A fitted model's guesses.

ML-r2SCAN meta-GGA run on Ac10Al3Bi3 (space group P-62m) finished: interband part of Im ε(ω) at a photon energy of 1.5 eV = 21.5
ML-r2SCAN with HSE06 band edges run on YGa2/3C-SiC(110) Schottky junction (remark: this method failed a lab check) finished: barrier height ΦBp = 1.54 eV
ML-r2SCAN shifted to the HSE06 gap run on Li5MnO6 (space group C2/m) finished: theoretical maximum power conversion efficiency of a 0.5 μm thick solar cell from direct absorption = 20.9 %
ML-r2SCAN+rVV10 run on C2/c LuNbO4(010) on Pnma LaLuO3(111) finished: shortest distance across the interface = 2.13 angstrom
ML-r2SCAN+rVV10 run on P-3m1 ThCu2P2(0001) on P21/c Ca3WO6(10-1) finished: interface dipole (ID) = 0.86 eV
ML-r2SCAN+U run on MgNiF6 (space group R-3m) finished: elastic stiffness C33 = 151 GPa
ML-GW (G0W0@r2SCAN) run on Cs2K2La2Se7 (space group R-3) finished: predicted lowest direct energy gap with spin–orbit effects = 2.93 eV
ML-r2SCAN meta-GGA run on Cd3MnS4 (space group I-42m) finished: m*_DOS,h = 2.71 m_0
ML-r2SCAN meta-GGA run on CaCoPtGe2 (space group I-4m2) finished: absorption cross section per unit volume of a small sphere in water from 400 to 700 nm = 17.5 μm²/μm³
ML-r2SCAN shifted to the HSE06 gap run on ZrTaNbSi4N10 (space group C2/c) finished: predicted excess of the optical onset over the energy gap = 0.282 eV
ML-r2SCAN+rVV10 run on Pb(001) on top of C40-type NbSi2(0001) (remark: this method failed a lab check) finished: Young contact angle θY = 0 deg
ML-r2SCAN+rVV10 shifted to the HSE06 gap run on NaLiSc2Te4 (space group C2/m) finished: predicted excess of the optical onset over the energy gap = 0.763 eV